ordered K₀.₅Li₀.₅HgCl₃ (#36) by ML-r²SCAN+rVV10 -> estimated bandgap 2.72 eV
Na₆YP₃O₁₂ (#176) by ML-r2SCAN -> bulk modulus K 59 GPa
PbGeO₃–K₀.₅Na₀.₅SbO₃ heterointerface, coherently strained to (001)-oriented PbTiO₃ by an ML model of a dielectric-dependent hybrid with spin–orbit coupling (remark: this method failed a lab check) -> conduction band offset E_c(K₀.₅Na₀.₅SbO₃) − E_c(PbGeO₃) 0.06 eV
GeSb₂Te₄(0001) covered by Sb₂Te₃(0001), coincidence cell 2 by ML-r²SCAN+rVV10 with HSE06 band edges -> valence band offset E_v(Sb₂Te₃) − E_v(GeSb₂Te₄) -0.10 eV
Ca₂AgH₃AuI₅(11-20) surface (#164), from the bulk band edges by ML-r2SCAN -> ionization potential 5.64 eV
Sr₂ErSbO₆ (#225) by ML-HSE06 -> clamped-ion dielectric permittivity ε(∞) 3.56
Cs₂LiGaP₂ (#72), manganese-for-gallium substitution (Mn_Ga), under the most favorable growth conditions for the defect by ML-r²SCAN with HSE06 band edges (remark: further charges may be stable) -> energy of defect formation with the Fermi level at the gap centre 0.07 eV
amorphous Ba87Ga13 oxide by ML-r²SCAN with HSE06's shift (remark: a learned potential made the glass; this method failed a lab check) -> estimated Tauc band gap 3.63 eV
Th2ZrO3 (P-3m1) by ML-r²SCAN, quasi-harmonic to first order -> r²SCAN orientation-averaged coefficient of linear thermal expansion at 300 K 7.7 ×10⁻⁶ K⁻¹
LuTaO₄(100) surface (#88) by an ML model of the study of adsorption in HSE06+D4 (starting from r²SCAN's structures) -> HSE06+D4 adsorption energy of hydrogen 1.19 eV
P42/mnm GeO2(110) on I-4 ZnGa2Te4(100) by ML-r²SCAN+rVV10 with HSE06 band edges -> valence band offset E_v(GeO₂) − E_v(ZnGa₂Te₄) -3.02 eV
Ga2P2HCl (Ibam) by ML-r²SCAN+rVV10 -> electron effective mass m* 0.39 m_0
Mg₅Ge₆ (#12) by ML-r2SCAN -> bulk modulus K 56 GPa
Li₄CuGaSe₄ (#11) by ML-r2SCAN -> ΔE_f -1.05 eV atom⁻¹
LiAl₃SnSb₂ (#44), magnesium-for-lithium substitution (Mg_Li), under the most favorable growth conditions for the defect by ML-r²SCAN with HSE06 band edges (remark: further charges may be stable) -> energy of defect formation with the Fermi level at the gap centre 0.50 eV
WS₂(0001) on a CdCN₂(01-12) substrate by ML-r²SCAN+rVV10 (remark: this method failed a lab check) -> work of separation 0.36 J/m^2
Se₆₄Ga₂₆Ge₁₀ glass by an ML model of a learned potential -> ρ 4.39 g/cc
LaVO4 (P21/m) by ML-r2SCAN -> ΔE_f -3.24 eV atom⁻¹
Sr2As6Se11 (P1) by ML-r2SCAN -> static ε_r 20.5
zinc-blende BeTe, nitrogen-for-tellurium substitution (N_Te) by ML-r²SCAN with HSE06 band edges (remark: further charges may be stable) -> acceptor level (0/1-) above E_v 0.10 eV
SrCoF₆ (#166), vacant fluorine site (Va_F) by ML-r²SCAN with HSE06 band edges (remark: further charges may be stable) -> donor level (1+/0) above E_v 1.71 eV
LiGeF₃ (#148) by ML-r²SCAN+rVV10 -> ΔE_f -2.62 eV atom⁻¹
Ti₃Co₂Ta (#65) by ML-r2SCAN -> intraband plasma frequency 3.58 eV
P31c Si3N4(10-10) on P-3m1 Sb2Te(0001) by ML-r²SCAN+rVV10 (remark: this method failed a lab check) -> work of separation 1.01 J/m^2
PmAlO₃ (#167) by ML-r2SCAN -> electron effective mass m* 0.76 m_0
P–InAs heterointerface, coherently strained to (001)-oriented InP by ML-HSE06 with spin–orbit coupling (remark: this method failed a lab check) -> valence band offset E_v(P) − E_v(InAs) -0.22 eV
fresnoite (Ba₂TiSi₂O₈), nitrogen-for-oxygen substitution (N_O) by ML-DD-RSH-CAM (remark: further charges may be stable) -> acceptor level (0/1-) above E_v 3.52 eV
Bi₅P₃S₃ (#25) by ML-HSE06 (remark: without LO-TO splitting) -> highest Γ-point phonon frequency 336 cm^-1
ZnS–Al₀.₅₆₂₅Ga₀.₄₃₇₅As heterointerface, coherently strained to (001)-oriented ZnS₀.₇₅Te₀.₂₅ by ML-HSE06 with spin–orbit coupling (remark: this method failed a lab check) -> valence band offset E_v(ZnS) − E_v(Al₀.₅₆₂₅Ga₀.₄₃₇₅As) -1.34 eV
β-Al0.5In0.25Ga1.25O3/β-AlGaO3 on β-Al0.5Ga1.5O3(010) by an ML model of a dielectric-dependent hybrid with spin–orbit coupling (remark: this method failed a lab check) -> valence band offset E_v(β-Al₀.₅In₀.₂₅Ga₁.₂₅O₃) − E_v(β-AlGaO₃) 0.13 eV
Ca₄CrGaFe₂O₁₀ (#25) by ML-r²SCAN+U -> shear modulus G 73 GPa
Sc₂Co₃AlGe₄ (#115) by ML-r2SCAN -> bulk modulus K 132 GPa